- grossite CaAl4O7(100)/tetragonal RbN3(001) heterojunction: ML-r2SCAN+rVV10 with HSE06 band edges VBM of CaAl4O7 relative to RbN3 -0.84 eV
- pyrochlore Ca2Ta2O7(110)/orthorhombic SnS(100) heterojunction: ML-r2SCAN+rVV10 with HSE06 band edges VBM of Ca2Ta2O7 relative to SnS -1.81 eV
- perovskite SrBiO3(011)/orthorhombic Sc2Se3(001) heterojunction: ML-r2SCAN+rVV10 with HSE06 band edges VBM of SrBiO3 relative to Sc2Se3 -0.56 eV
- Fm-3m AgBr(100) on I41/a SrWO4(001): ML-r2SCAN+rVV10 with HSE06 band edges VBM of AgBr relative to SrWO4 2.47 eV
- Pmn21 Cu2MgSiS4(010) on P-3m1 MgCl2(0001): ML-r2SCAN+rVV10 with HSE06 band edges VBM of Cu2MgSiS4 relative to MgCl2 3.07 eV
- I-42d SiO2(110) on Pmc21 InGaN2(010) [wurtzite (10-10)]: ML-r2SCAN+rVV10 with HSE06 band edges VBM of SiO2 relative to InGaN2 -2.88 eV
- I-4 ZnIn2Se4(100) on Ima2 Sr2In2O5(100): ML-r2SCAN+rVV10 with HSE06 band edges VBM of ZnIn2Se4 relative to Sr2In2O5 0.03 eV
- P212121 BaSiO3(001) on P-3m1 La2O3(0001): ML-r2SCAN+rVV10 with HSE06 band edges VBM of BaSiO3 relative to La2O3 -1.02 eV
- rhombohedral BaSnF6(11-20)/tetragonal CdZnTe2(001) [zincblende (100)] heterojunction: ML-r2SCAN+rVV10 with HSE06 band edges VBM of BaSnF6 relative to CdZnTe2 -6.36 eV
- sulvanite-type Cu3TaTe4(110)/tetragonal Ba2HfS4(110) heterojunction: ML-r2SCAN+rVV10 with HSE06 band edges VBM of Cu3TaTe4 relative to Ba2HfS4 1.37 eV
- cubic GaN(110)/monoclinic HfZrO4(001) [ferroelectric hafnia (100)] heterojunction: ML-r2SCAN+rVV10 with HSE06 band edges VBM of GaN relative to HfZrO4 1.54 eV
- rhombohedral RbLaS2(10-14)/cubic SrZrO3(110) heterojunction: ML-r2SCAN+rVV10 with HSE06 band edges VBM of RbLaS2 relative to SrZrO3 1.44 eV
- cubic NaBr(110)/orthorhombic Ta3N5(001) heterojunction: ML-r2SCAN+rVV10 with HSE06 band edges VBM of NaBr relative to Ta3N5 -1.44 eV
- trigonal ZrS2(0001)/cubic ZnSe(111)A heterojunction, lattice match 2: ML-r2SCAN+rVV10 with HSE06 band edges VBM of ZrS2 relative to ZnSe -1.18 eV
- orthorhombic InSbS3(001)/wurtzite-derived Mg2PN3(100) heterojunction: ML-r2SCAN+rVV10 with HSE06 band edges VBM of InSbS3 relative to Mg2PN3 -1.22 eV
- orthorhombic AlInN2(010) [wurtzite (10-10)]/tetragonal CuGaS2(110) heterojunction: ML-r2SCAN+rVV10 with HSE06 band edges VBM of AlInN2 relative to CuGaS2 -0.96 eV
- tetragonal BiOBr(001)/orthorhombic LaYO3(100) heterojunction, lattice match 2: ML-r2SCAN+rVV10 with HSE06 band edges VBM of BiOBr relative to LaYO3 -1.23 eV
- trigonal BaMg2P2(10-11)/tetragonal Ba4Sb2O(001) heterojunction, lattice match 2: ML-r2SCAN+rVV10 with HSE06 band edges VBM of BaMg2P2 relative to Ba4Sb2O -0.68 eV
- triclinic In4Sn3O12(01-1)/tetragonal CdAs2(100) heterojunction, lattice match 2: ML-r2SCAN+rVV10 with HSE06 band edges VBM of In4Sn3O12 relative to CdAs2 -2.75 eV
- triclinic HfZrO4(001) [baddeleyite (001)]/monoclinic BaBiO3(010) heterojunction, lattice match 3: ML-r2SCAN+rVV10 with HSE06 band edges VBM of HfZrO4 relative to BaBiO3 -1.93 eV
- I4/mcm TlSe(100) on Pnma SrCaSn(101): ML-r2SCAN+rVV10 with HSE06 band edges VBM of TlSe relative to SrCaSn -0.36 eV
- Fm-3m Na2Se(111) on P-3m1 Ge2Sb2Te5(0001): ML-r2SCAN+rVV10 with HSE06 band edges VBM of Na2Se relative to Ge2Sb2Te5 -0.38 eV
- P-4m2 InGaSb2(001) [zincblende (100)] on Fd-3m Si(111), fit 3: ML-r2SCAN+rVV10 with HSE06 band edges VBM of InGaSb2 relative to Si 0.47 eV
- orthorhombic Ca3GeO(121)/hexagonal ZnO(11-20) heterojunction: ML-r2SCAN+rVV10 with HSE06 band edges VBM of Ca3GeO relative to ZnO 3.00 eV
- tetragonal PtS(110)/cubic BaSe(100) heterojunction: ML-r2SCAN+rVV10 with HSE06 band edges VBM of PtS relative to BaSe 0.63 eV
- trigonal Mg3Nb6O11(11-20)/orthorhombic CsCuO(100) heterojunction: ML-r2SCAN+rVV10 with HSE06 band edges VBM of Mg3Nb6O11 relative to CsCuO 1.03 eV
- orthorhombic PdSe2(001)/monoclinic Ba2Bi2O5(100) heterojunction: ML-r2SCAN+rVV10 with HSE06 band edges VBM of PdSe2 relative to Ba2Bi2O5 1.20 eV
- I-42d MgSiAs2(001) on R-3m CaCN2(11-20), fit 2: ML-r2SCAN+rVV10 with HSE06 band edges VBM of MgSiAs2 relative to CaCN2 1.63 eV
- I-42d CdSnP2(100) on I-42d ZnSnAs2(110): ML-r2SCAN+rVV10 with HSE06 band edges VBM of CdSnP2 relative to ZnSnAs2 -0.32 eV
- P63/mmc Sc2O2S(0001) on P42/nmc ZrO2(101): ML-r2SCAN+rVV10 with HSE06 band edges VBM of Sc2O2S relative to ZrO2 1.72 eV
- hexagonal SrP(10-10)/TiO2(100) [P4_2/mnm] heterojunction, lattice match 2: ML-r2SCAN+rVV10 with HSE06 band edges VBM of SrP relative to TiO2 2.68 eV
- α-SnWO4(010)/orthorhombic ZnSiN2(010) heterojunction: ML-r2SCAN+rVV10 with HSE06 band edges VBM of SnWO4 relative to ZnSiN2 0.86 eV